Estimates only: a machine-learned model predicted what each named method would give, and no value below is a calculation or measurement. Some random noise has been added.

The ML-estimated HSE06 result for the binding energy (positive if they attract) (between neutral defects) of a Be-for-Ge substitution complexed with a Pt-for-Ge substitution (Be_Ge–Pt_Ge) in zinc-blende SiGe (#216, ordered mixed crystal) is about 0.0 eV.
In the case of Ba on Si's site next to Br on Ge's site in zinc-blende SiGe (F-43m, an ordered alloy), the pair binding energy (neutral defects, positive = bound) from ML-estimated HSE06 is about 3.8 eV.
The predicted segregation energy (minimum dopant energy over interface sites minus its energy within the semiconductor) for vanadium at an interstitial site at the interface of SiGe (001) with an overlayer of CoSi₂ (remark: an idealized interface), using ML-estimated r²SCAN, is -4.04 eV.
Here the separation energy per unit area (after relaxation, impurity kept on the side that minimizes the energy) for Cu (111) bonded to N-terminated tungsten carbide-structured TaN (10-12) with 9.7 atoms/nm² of H in between (remark: not checked against measurements) is given by ML-estimated r²SCAN as about 1.12 J/m2.
With the ML-estimated HSE06 functional, the incremental binding energy (separate cluster and interstitial minus the combined complex, all neutral) for interstitial B held at the Se2V complex in diamond cubic silicon (Fd-3m) works out to 3.81 eV.
The ML-estimated r²SCAN data give the dopant segregation energy (best interface site relative to the semiconductor interior, negative if the interface is preferred) for substitutional Ga placed at the NbNi₃-on-Si (001) interface (remark: an idealized interface) as -0.8 eV.
The ML-estimated HSE06 Eb for neutral pair from neutral constituents (> 0 is attractive) for the (W_Ge + Cᵢ) complex in zinc-blende Si₀.₅Ge₀.₅ (F4̄3m, No. 216, an ordered alloy) is about 2.6 eV.
The ML-estimated HSE06 prediction for the binding energy (positive if they attract) (between neutral defects) of the (Cl_Ge + Pd_Ge) complex in germanium (Ge) is 1.6 eV.
